Estimates from a network trained on simulations for real and hypothetical materials.

formula & symmetry & theory & free-carrier plasma frequency [eV] \\
\hline
Ti4TaC4 & I4/m & ML-r2SCAN+rVV10 & 3.8 \\
Fe₂Rh₃Cu & P3̄m1, trigonal & ML-r2SCAN meta-GGA & 4.9 \\